Machine-learning estimates, not calculations

ML-predicted r²SCAN+rVV10 predicts that Li$_2$S(111) [Fm$\bar{3}$m]/CdS(111)B [F$\bar{4}$3m] has a work of separation W$_{sep}$ of 0.86 J m⁻².

ML-predicted r²SCAN+rVV10 predicts that Cmcm YGe(111) on P-3m1 PtTe2(0001) has a work of separation W$_{sep}$ of 0.99 J m⁻².

ML-predicted r²SCAN+rVV10 gives ScSe(100) [Fm$\bar{3}$m]/ScRh$_3$(100) [Pm$\bar{3}$m] a work of separation W$_{sep}$ of 3.18 J m⁻².

ML-predicted r²SCAN+rVV10 gives MoO$_2$(101) [P4$_2$/mnm]/W$_5$Si$_3$(101) [I4/mcm] a work of separation W$_{sep}$ of 3.27 J m⁻².

ML-predicted r²SCAN+rVV10 gives Au(110) [Fm$\bar{3}$m]/Rb$_2$Se(111) [Fm$\bar{3}$m] (remark: this method failed a lab check: work of separation) a work of separation W$_{sep}$ of 0.66 J m⁻².

ML-predicted r²SCAN+rVV10 gives RhTe(10$\bar{1}$1) [P6$_3$/mmc]/AgCl(100) [Fm$\bar{3}$m] (remark: this method failed a lab check: work of separation) a work of separation W$_{sep}$ of 0.83 J m⁻².

ML-predicted r²SCAN+rVV10 predicts that Zn(0001) bonded to B-terminated NbB$_2$(0001) (remark: this method has passed no lab check, and failed one on pairs that react) has a work of separation W$_{sep}$ of 1.76 J m⁻².

ML-predicted r²SCAN+rVV10 predicts that Hf$_5$Si$_3$(10$\bar{1}$0) [P6$_3$/mcm]/Cu$_3$NbSe$_4$(110) [P$\bar{4}$3m] (remark: this method failed a lab check: work of separation) has a work of separation W$_{sep}$ of 2.32 J m⁻².

ML-predicted r²SCAN+rVV10 predicts that Hf$_5$Si$_3$(0001) [P6$_3$/mcm]/Ge(111) [Fd$\bar{3}$m] (remark: this method failed a lab check: work of separation) has a work of separation W$_{sep}$ of 2.91 J m⁻².

ML-predicted r²SCAN+rVV10 gives GaSb(110) [F$\bar{4}$3m]/CdF$_2$(110) [Fm$\bar{3}$m] a work of separation W$_{sep}$ of 0.65 J m⁻².

ML-predicted r²SCAN+rVV10 gives Al$_3$Sc(111) bonded to ZrSi$_2$(001) (remark: this method has passed no lab check, and failed one on pairs that react) a work of separation W$_{sep}$ of 2.32 J m⁻².

ML-predicted r²SCAN+rVV10 predicts that Hf$_2$Si(211) [I4/mcm]/PbTiO$_3$(100) [P4mm] (remark: this method failed a lab check: work of separation) has a work of separation W$_{sep}$ of 2.19 J m⁻².

ML-predicted r²SCAN+rVV10 predicts that NdZn(100) [Pm$\bar{3}$m]/BaGeF$_6$(10$\bar{1}$0) [R$\bar{3}$m] (remark: this method failed a lab check: work of separation) has a work of separation W$_{sep}$ of 1.42 J m⁻².

ML-predicted r²SCAN+rVV10 gives NbFeSb(110) [F$\bar{4}$3m]/Cs$_2$SnCl$_6$(110) [Fm$\bar{3}$m] a work of separation W$_{sep}$ of 1.49 J m⁻².

ML-predicted r²SCAN+rVV10 predicts that Ibam V6Si5(110) on P63/mmc Tb(10-10) has a work of separation W$_{sep}$ of 3.52 J m⁻².

ML-predicted r²SCAN+rVV10 predicts that Ir(001) on SiO2(111) (α-cristobalite structure) (remark: this method failed a lab check: a work of adhesion's change between two substrates) has a work of separation W$_{sep}$ of 1.04 J m⁻².

ML-predicted r²SCAN+rVV10 predicts that Fe(111) [Im$\bar{3}$m]/Bi$_2$Se$_3$(0001) [R$\bar{3}$m] (remark: this method failed a lab check: work of separation) has a work of separation W$_{sep}$ of 1.72 J m⁻².

ML-predicted r²SCAN+rVV10 predicts that P-31m Ta2N(10-10) on R-3c InBO3(10-11) (remark: this method failed a lab check: work of separation) has a work of separation W$_{sep}$ of 2.83 J m⁻².

ML-predicted r²SCAN+rVV10 predicts that R3m NiS(11-20) on Fd-3m YRh2(111) has a work of separation W$_{sep}$ of 3.32 J m⁻².

ML-predicted r²SCAN+rVV10 gives Cu$_2$SnTe$_3$(121) [Imm2]/TaSb$_2$(10$\bar{1}$) [C2/m] a work of separation W$_{sep}$ of 0.75 J m⁻².

ML-predicted r²SCAN+rVV10 predicts that PtSi(100) [Pnma]/K$_2$SO$_4$(001) [Pnma] (remark: this method failed a lab check: work of separation) has a work of separation W$_{sep}$ of 0.69 J m⁻².

ML-predicted r²SCAN+rVV10 predicts that V$_2$C(110) [Pbcn]/NdCd(100) [Pm$\bar{3}$m] has a work of separation W$_{sep}$ of 3.46 J m⁻².

ML-predicted r²SCAN+rVV10 gives Zr(0001) bonded to HfGeO$_4$(112) (remark: this method failed a lab check: a work of adhesion's change between two substrates) a work of separation W$_{sep}$ of 3.46 J m⁻².

ML-predicted r²SCAN+rVV10 gives P4/mmm CoPt(001) on I4/mmm TiGa3(001) a work of separation W$_{sep}$ of 5.25 J m⁻².

ML-predicted r²SCAN+rVV10 predicts that CdCN$_2$(01$\bar{1}$2) [R$\bar{3}$m]/CaZnF$_4$(001) [I4$_1$/a] has a work of separation W$_{sep}$ of 0.56 J m⁻².

ML-predicted r²SCAN+rVV10 gives Nb(100) [Im$\bar{3}$m]/Tc(0001) [P6$_3$/mmc] a work of separation W$_{sep}$ of 4.7 J m⁻².